cubic AlP(100) on a rhombohedral Bi2GeTe4(0001) substrate, coincidence cell 2 by ML-r²SCAN+rVV10 (remark: this method failed a lab check) -> separation work 0.5 J m-2
tetragonal IrNi2Mn7 (110) surface (P4/mnc) by ML-r²SCAN -> WF 4.1 eV
triclinic Ni2HfO4 (P-1), neutral Ni vacancy (VNi), Ni-rich by ML-r²SCAN+U -> ΔEf 3.5 eV
InP/GaAs0.75Sb0.25 on GaAs(001) by ML-HSE06 + spin-orbit coupling (remark: this method failed a lab check) -> electron barrier from InP into GaAs0.75Sb0.25 0.2 eV